However they are worded, all statements below give machine-learned estimates of the named method's results, not calculations or measurements. Some random noise has been added.

For the attachment energy (one extra neutral interstitial joining a neutral cluster, positive if bound) of interstitial Ru held at the vacancy-dopant cluster Zn2V in Ge, ML-estimated HSE06 yields about 2.4 eV.
In ML-estimated r2SCAN, the best-site segregation energy associated with an interstitial Ti atom at the interface between VN and Si(001) (remark: an idealized interface) is -2.4 eV.
In this work, the interstitial binding energy (relative to the existing neutral cluster and a distant neutral interstitial, positive if bound) for the complex formed when a single Zr interstitial joins a complex of one vacancy and two Bi on adjoining lattice sites in germanium at the ML-estimated HSE06 level is 1.8 eV.
Evaluating the dopant segregation energy for W at an interstitial site at the interface of La (fcc) on SiGe(001) (remark: an idealized interface) with ML-estimated r2SCAN gives about -2.4 eV.
In the case of an interstitial Ti atom and the C_i defect in adjacent positions in the bixbyite Sc2O3 lattice, the defect binding energy (pair and separate parts all uncharged, positive means bound) from ML-estimated HSE06 is 4.35 eV.
According to ML-estimated HSE06, the attachment energy (one extra neutral interstitial joining a neutral cluster, positive if bound) for interstitial Co attached to a vacant site bordered by four Bi in substitutional positions in Ge equals about 0.89 eV.
What does ML-estimated HSE06 give for the binding energy (cost of moving the two defects far apart, all species neutral) of the As-on-Cu substitution directly beside the P-on-Cu substitution in cuprite Cu2O? about 2.24 eV.
In ML-estimated r2SCAN, the dopant segregation energy (best interface site relative to the semiconductor interior, negative if the interface is preferred) associated with the Sc3RuC4 (relaxed from COD 4302610)/Si(110) interface with an interstitial Pd atom (remark: an idealized interface) is -2.7 eV.
The ML-estimated HSE06 data give the neutral binding energy (referenced to the two isolated neutral defects, positive if pairing is favoured) for rutile TiO2 with an empty O lattice site sitting right next to the Nb-on-Ti substitution as about -0.2 eV.
Result for substitutional Br on the N site adjacent to a vacant B site in BN (F-43m), ML-estimated HSE06 level, pair binding energy (energy of the isolated neutral defects minus that of the neutral pair): 8.93 eV.
At the ML-estimated HSE06 level, the binding energy (neutral pair relative to its separate neutral parts, positive if bound) for H on the C sublattice and a single Nb interstitial side by side in SiC (F-43m) is 4.76 eV.
Question: For vanadium at an interstitial site at the plane of contact between Pb (fcc) and SiGe(110) (remark: an idealized interface), what is the segregation energy (minimum dopant energy over interface sites minus its energy within the semiconductor) in ML-estimated r2SCAN? Answer: -0.8 eV.
Next is a cluster of three S and one P substituted next to a vacancy in Si, where ML-estimated HSE06 puts the full dissociation energy (cost of separating the cluster into a vacancy and individual dopants, all neutral) at 9.9 eV.
For the H interstitial at the interface between Ru and Si(110) (remark: an idealized interface), ML-estimated r2SCAN gives the interface segregation energy as about -0.8 eV.
Here the segregation energy (energy change on moving the dopant from inside the semiconductor to its most stable interface site) for the As-on-Si substitution at the interface between Pb (fcc) and Si(110) (remark: an idealized interface) is given by ML-estimated r2SCAN as -1.1 eV.
